amorphous HfNbH (atomic ratio Hf:Nb:H = 34:23:43, mass density 2.081 g cm⁻³); ML-r²SCAN (remark: a learned potential made the glass); static relative permittivity: 16.3
La4Bi2PN2 (C2/m), (001) surface; ML-BEEF-vdW, on RPBE's structures; BEEF-vdW hydrogen adsorption energy E_ads: -0.28 eV
Rh2InSb3 (P1); ML-r2SCAN+rVV10; predicted bandgap: 0.00 eV
interface between Ni (001) and LiGaO2 (010) (β-NaFeO2 structure); ML-r2SCAN+rVV10 with HSE06 band edges; ΦBn: 1.61 eV
Ba0.5Ca0.5Zr0.25Sn0.75O3/Ba0.5Sr0.5TiO3 interface, strained to BaTiO3 (001); an ML model of a dielectric-dependent hybrid + spin-orbit coupling (remark: this method failed a lab check); valence band offset ΔEv (positive if lower in Ba0.5Sr0.5TiO3): -1.00 eV
amorphous Al–Y–Sr–O–N (19.2 at.% Al, 17.5 at.% Y, 6 at.% Sr, 50.5 at.% O and 6.9 at.% N); ML-r2SCAN+rVV10 (remark: a learned potential made the glass); E-modulus: 107 GPa
hexagonal SrP (10-10) with a cubic Si (111) overlayer; ML-r2SCAN+rVV10 with HSE06 band edges; valence band offset ΔEv (positive if lower in SrP): 0.14 eV
SrMg4Au (Pmma); ML-r²SCAN; incompressibility: 38.0 GPa
CaCoNiPtAu (P63/mmc); ML-r²SCAN; incompressibility: 121 GPa
Y2CrB6 (010) surface (Pbam); ML-r²SCAN; surface energy γ: 2.71 J m⁻²
Mg8SnP6 (10-11) surface (P63/mcm); ML-r²SCAN; E_vac − E_VBM: 4.08 eV
C17H17ClO4Si (C2); ML-r2SCAN+rVV10; hole effective mass: 11.6 mₑ
Ra3NpGaSnPO12 (P42nm); ML-r²SCAN; r2SCAN electronic dielectric constant: 4.21
LaNiAsO6 (P6322); ML-PBEsol+U (remark: without LO-TO splitting); highest-frequency Γ mode without LO–TO splitting: 729 cm⁻¹
amorphous Tm0.6Tb0.4O1.5 on GaN; ML-r2SCAN with hybrid band edges (remark: a learned potential made the glass; this method failed a lab check; 4f levels left out); conduction band offset ΔEc (positive if lower in GaN): 1.32 eV
KAsF6 (R-3m), Te_F; ML-r2SCAN with HSE06 band edges (remark: further charges may be stable); (0/1-) CTL above the VBM: 5.86 eV
cubic BaSnO3 (110) with an orthorhombic Sr2Si (100) overlayer; ML-r2SCAN+rVV10 with HSE06 band edges; valence band offset ΔEv (positive if lower in BaSnO3): 3.10 eV
amorphous Si86H9O5 at 2.196 g/cm³; ML-r2SCAN+rVV10 (remark: a learned potential made the glass); E-modulus: 98 GPa
La3Zr deposited on a-ZrO2; ML-r²SCAN (remark: a learned potential made the glass); W_sep (unrelaxed): 3.82 J m⁻²
TiMnAl3Ni15 (11-20) surface (R32); ML-r²SCAN; meta-GGA (r2SCAN) adsorption energy for *H: -0.84 eV
ordered Hf0.5Ti0.5Pd2 (010) surface (C2/m); ML-r²SCAN; WF: 4.36 eV
monolayer GaTe on Sn(100); ML-r2SCAN+rVV10 with HSE06 band edges (remark: this method failed a lab check); ΦBn: 0.64 eV
Sb3Be deposited on a-Al2O3; ML-r²SCAN (remark: a learned potential made the glass); W_sep (unrelaxed): 1.04 J m⁻²
Ni8N (Fm-3m); ML-r²SCAN; incompressibility: 221 GPa